# Predictions of a model fitted to DFT (not calculations)

| formula | theory | remark | W_sep [J/m²] |
|---|---|---|---|
| bilayer of SnAs2S6 | ML-r2SCAN+rVV10 | this method failed a lab check | 0.25 |
| bilayer of NbTe4I | ML-r2SCAN+rVV10 | this method failed a lab check | 0.28 |
| bilayer of LuTaS4 | ML-r2SCAN+rVV10 | this method failed a lab check | 0.27 |
| bilayer of InTeI | ML-r2SCAN+rVV10 | this method failed a lab check | 0.20 |
| bilayer of PtGeS4 | ML-r2SCAN+rVV10 | this method failed a lab check | 0.30 |
| bilayer SrBi2S4 | ML-r2SCAN+rVV10 | this method failed a lab check | 0.31 |
| bilayer of CoTeSe | ML-r2SCAN+rVV10 | this method failed a lab check | 0.72 |
| bilayer of YOCl | ML-r2SCAN+rVV10 | this method failed a lab check | 0.27 |
| bilayer GaSiS | ML-r2SCAN+rVV10 | this method failed a lab check | 0.25 |
| bilayer of HfTeS | ML-r2SCAN+rVV10 | this method failed a lab check | 0.28 |
| bilayer of Ta3IrSe8 | ML-r2SCAN+rVV10 | this method failed a lab check | 0.34 |
| bilayer of Nb3WSe8 | ML-r2SCAN+rVV10 | this method failed a lab check | 0.37 |